ML estimates for known or invented materials (not simulated directly):

| formula | symmetry | case | functional | remark | result |
|---|---|---|---|---|---|
| Y₂Sc₆Zn₂₁In₃Mo₇As | Fm3̄m, No. 225 | neutral Sc-site vacancy (V_Sc), Sc-rich | ML-r2SCAN meta-GGA | - | E_f 2.58 eV |
| AgTi₁₅Ge₁₆ | P2₁/c, No. 14 | - | ML-r2SCAN meta-GGA | - | estimated bandgap 0.00 eV |
| Al₇Ga₇SO₂₀ | P1̄, No. 2 | - | ML-r2SCAN meta-GGA | - | estimated bandgap 3.34 eV |
| InₓGa₁₋ₓP (x = 0.9375)–Al₀.₂₅Ga₀.₇₅As₀.₀₆₂₅Sb₀.₉₃₇₅ heterointerface (substrate: InP(001)) | - | - | ML-HSE06 + SOC | this method failed a lab check | conduction band discontinuity ΔE_c (positive if higher in Al₀.₂₅Ga₀.₇₅As₀.₀₆₂₅Sb₀.₉₃₇₅) 0.62 eV |
| Ir₃Ge₂Te | P2₁/m, No. 11 | - | ML-r2SCAN meta-GGA | - | direction-averaged coefficient of linear thermal expansion (CLTE) at 300 K 8.9 ×10⁻⁶ K⁻¹ |
| KₓNa₁₋ₓSbO₃ (x = 0.5)–PbSnO₃ heterointerface (substrate: PrScO₃(001)) | - | - | an ML model of a dielectric-dependent hybrid + SOC | this method failed a lab check | valence band discontinuity ΔE_v (positive if higher in K₀.₅Na₀.₅SbO₃) -0.93 eV |
| BaAuZnGe₂ | I4̄m2, No. 119 | - | ML-r2SCAN meta-GGA | - | modulus of rigidity (G) 36.3 GPa |
| gadolinium nickel borocarbide | I4/mmm, No. 139 | - | ML-r2SCAN meta-GGA | - | bulk elastic modulus 191 GPa |
| P63/mmc Mg(0001) on P-3m1 CaCd2Sb2(0001) | - | - | ML-r2SCAN+rVV10 | this method failed a lab check | ideal work of separation 0.82 J/m² |
| aluminum metaborate(112) slab | Pnma, No. 62 | - | ML-RPBE | - | oxygen adsorption energy calculated with the RPBE functional 2.53 eV |
| fcc chromium | - | dilute-limit P incorporation | ML-r2SCAN meta-GGA | - | solution enthalpy referenced to the pure solute element -0.27 eV |
| CaMgSc4S8 | R3m | Sc vacancy | ML-r2SCAN+rVV10 with HSE06 band edges | further charges may be stable | charge-state transition level (0/-1) referenced to the VBM 1.04 eV |